# Predictions of a model fitted to DFT for materials that may not exist

Calculations on the Cl_S defect in HgCd4S5 (#160) (at the allowed chemical potentials that minimize its formation energy) with ML-r²SCAN+rVV10 with HSE06 band edges (remark: further charges may be stable) yield an E_form (EF at midgap) of 0.07 eV.